rhombohedral MnNi$_{3}$Na$_{3}$O$_{8}$ (R$\bar{3}$m)
functional: ML-r2SCAN+U
modulus of rigidity (G): 76 GPa

ScIr3Sn2 (Amm2)
functional: ML-r2SCAN
modulus of rigidity (G): 71 GPa